Output of a DFT surrogate for materials that may not exist (not simulated directly).

Formula & Theory & Remark & E$_{form}$ [eV atom⁻¹] \\
\hline
amorphous Bi–Al–Se (48 at.% Bi, 18 at.% Al and 34 at.% Se) & ML-r2SCAN+rVV10 & a learned potential made the glass & -0.34 \\
amorphous Ge64Zn23Sn13 oxide & ML-r2SCAN+rVV10 & a learned potential made the glass & -1.69 \\
amorphous Y-La-Zr-O-N (cation ratio Y:La:Zr = 52:38:10, N/(N+O) = 0.46) & ML-r2SCAN+rVV10 & a learned potential made the glass & -2.67 \\
amorphous Ge–Te–S (13 at.% Ge, 59 at.% Te and 28 at.% S) & ML-r2SCAN+rVV10 & a learned potential made the glass & -0.01 \\
amorphous HfSrYO$_x$ (Hf:Sr:Y = 69:26:5) & ML-r2SCAN+rVV10 & a learned potential made the glass & -3.67 \\
amorphous Si–Sb–S (10 at.% Si, 47 at.% Sb and 43 at.% S) & ML-r2SCAN+rVV10 & a learned potential made the glass & -0.25 \\
amorphous Ga63Al28Si9 oxide & ML-r2SCAN+rVV10 & a learned potential made the glass & -2.41 \\
amorphous Ni40Ca28B17Ta15 oxide & ML-r2SCAN+rVV10 & a learned potential made the glass & -2.60 \\